Rough figures, taken from calculations and perturbed at random

compound	symmetry	case	method	remark	result
monoclinic HfO2	P21/c	nearest-neighbor pair of substitutional Sr on the Hf sublattice and a Sc atom occupying a Hf site	approximate HSE06	the host may rearrange around Sc_Hf–Sr_Hf(0); the host may rearrange around Sr_Hf(+1)	binding energy (attraction positive) for Sc_Hf(-1) + Sr_Hf(+1) → Sc_Hf–Sr_Hf(0) 0.94 eV
alpha-quartz SiO2	P3221	complex of Zr on the Si site and Zr on the Si site	approximate HSE06	-	ε(+1/0) − E_V 0.32 eV